Q: What does ML-HSE06+SOC give for the AlP/In0.4375Ga0.5625As0.1875P0.8125 heterojunction grown on GaAs(001) (remark: this method failed a lab check)?
A: The VBO (first layer − the second layer) is -0.55 eV.

Q: What does ML-HSE06+SOC give for GaAs/GaAs0.75Sb0.25 on Si(001) (remark: this method failed a lab check)?
A: The VBO (first layer − the second layer) is -0.40 eV.